Crystal; Method; Remark; Volumetric mass density [g/cm3]
glassy Sc–Hf–La–O (16.7 at.% Sc, 14.5 at.% Hf, 5.9 at.% La and 62.9 at.% O); ML-r2SCAN+rVV10; a learned potential made the glass; 6.64
glassy MoAlN (atomic ratio Mo:Al:N = 46:23:31); ML-r2SCAN meta-GGA; a learned potential made the glass; 6.98
glassy Sn–Ga–O (26.1 at.% Sn, 8.7 at.% Ga and 65.2 at.% O); ML-r2SCAN+rVV10; a learned potential made the glass; 6.35
glassy GeAsSe (atomic ratio Ge:As:Se = 18:17:65); ML-r2SCAN+rVV10; a learned potential made the glass; 4.21
glassy Hf–Si–Zr–O–N (24.2 at.% Hf, 9.2 at.% Si, 5 at.% Zr, 31.4 at.% O and 30.2 at.% N); ML-r2SCAN+rVV10; a learned potential made the glass; 7.92
glassy Al–Na–Si–O (22.7 at.% Al, 11.6 at.% Na, 8.6 at.% Si and 57.1 at.% O); ML-r2SCAN+rVV10; a learned potential made the glass; 2.60
glassy Ti–Hf–O (30 at.% Ti, 3.3 at.% Hf and 66.7 at.% O); ML-r2SCAN+rVV10; a learned potential made the glass; 4.56
glassy La–Zr–O–N (31.6 at.% La, 10 at.% Zr, 40.9 at.% O and 17.5 at.% N); ML-r2SCAN+rVV10; a learned potential made the glass; 5.98
glassy Ta–La–Nb–O (18.7 at.% Ta, 9.4 at.% La, 3.1 at.% Nb and 68.8 at.% O); ML-r2SCAN+rVV10; a learned potential made the glass; 7.08
glassy AsSbTeSe (atomic ratio As:Sb:Te:Se = 5:59:15:21); ML-r2SCAN+rVV10; a learned potential made the glass; 5.82
glassy GeS (atomic ratio Ge:S = 56:44); ML-r2SCAN+rVV10; a learned potential made the glass; 3.87
glassy Al–Zr–Ga–O (18.5 at.% Al, 11.3 at.% Zr, 7.9 at.% Ga and 62.3 at.% O); ML-r2SCAN+rVV10; a learned potential made the glass; 4.36